Machine-learning estimates, not calculations

Q: What does ML-estimated r2SCAN+rVV10 give for antifluorite Ir₂P(111)/cubic Mo₃Ga(110)?
A: The work of separation is 4.5 J/m².

Task: estimate the ML-estimated r2SCAN+rVV10 result for cubic C(100)/c-BN(110).
Answer: work of separation 3.7 J/m²

Task: estimate the ML-estimated r2SCAN+rVV10 result for orthorhombic Y₃TaO₇(100)/orthorhombic BaZnF₄(010).
Answer: work of separation 1.2 J/m²

Q: What does ML-estimated r2SCAN+rVV10 give for bcc Nb(110)/cubic ZnGa₂O₄(100) (remark: this method failed a lab check: work of separation)?
A: The work of separation is 3.5 J/m².

Q: What does ML-estimated r2SCAN+rVV10 give for cubic PtSn₂(111)/orthorhombic Cu₃Sn(100)?
A: The work of separation is 1.4 J/m².

Q: What does ML-estimated r2SCAN+rVV10 give for cubic YZn(110)/orthorhombic Ti₃B₄(001)?
A: The work of separation is 2.5 J/m².

Task: estimate the ML-estimated r2SCAN+rVV10 result for P63/mmc Zr2InN(0001) on Fm-3m HoTe(100).
Answer: work of separation 2.1 J/m²

Q: What does ML-estimated r2SCAN+rVV10 give for cubic Pd₁₃Te₃(100)/bcc Cs(110)?
A: The work of separation is 1.2 J/m².